Y₄TiGa₃Si₅ in Cmcm, No. 63
functional: ML-DFT (PBEsol)
net spin moment: 0.000 μ_B/atom

Cs₁₅Pt₃Pb₂N₈O₁₂ in Cc, No. 9
functional: ML-r2SCAN meta-GGA
largest shear component of the piezoelectric strain tensor: 7.6 pC/N

hexagonal MoP(0001) on top of α-CaF₂(110)
functional: ML-r²SCAN+rVV10
potential step due to the interface dipole: 2.26 eV

Ca3Cd2Te10S15 in Cm
functional: ML-r²SCAN+SOC
energy separation of the spin-split conduction bands: 55.4 meV

BaPdSi in P6₃/mmc, No. 194
functional: ML-r2SCAN meta-GGA
ε_2 at 0.5 eV excluding the intraband (Drude) term: 13.9

La₂ZrNi₄Ge₃ in P4̄m2, No. 115
functional: ML-r2SCAN meta-GGA
ε_2 at 5 eV excluding the intraband (Drude) term: 9.1

SrMnCoSb₂ in I4̄m2, No. 119
functional: ML-r2SCAN meta-GGA
speed of sound (transverse waves): 1.87 km/s

NbGe₇ in P6₃/mmc, No. 194
functional: ML-r2SCAN meta-GGA
ρ: 6.06 g cm⁻³

beryllium dihydride (BeH₂) in Pmn2₁, No. 31
functional: ML-r²SCAN+rVV10
constant-volume specific heat (Cv, 298 K): 1.50 kJ/(kg K)

Rb₂Ge₂Se₅ in C2/c, No. 15, at 300 kelvin
functional: ML-r²SCAN+rVV10
50% quantile of the κ_L-weighted phonon frequency distribution: 18.0 cm-1

BaWO₆ in R3̄, No. 148
functional: ML-r²SCAN+U
lattice vibrational free energy at 1000 K: -262 meV/atom

Mn2Al3Ni6Ru in P-42m
functional: ML-r2SCAN meta-GGA
bandwidth of hyperbolic dispersion: 0.000 eV